Estimated by a model fitted to DFT

- monoclinic HfO2, 1NN complex of Re substituting for Hf with Te at a site normally held by O: surrogate HSE06 binding energy (positive if they attract) (Fermi level at the host's own trapped hole's level) -4.12 eV
- bulk hexagonal BN, one Cl atom in place of a host N atom paired with C on the B sublattice at nearest-neighbour distance: ML-predicted HSE06 charge-neutral pair binding energy 1.85 eV
- monoclinic ZrO2, 1NN complex of one P atom in place of a host Zr atom with one B atom in place of a host Zr atom: ML-predicted HSE06 Fermi-level-dependent binding energy at the host's own trapped hole's level 0.59 eV
- 3C-SiC (F-43m), Cr substituting for Si immediately neighbouring Na substituting for C: ML-predicted HSE06 energy released by the reaction Cr_Si(0) + Na_C(+1) → Cr_Si–Na_C(+1) 1.74 eV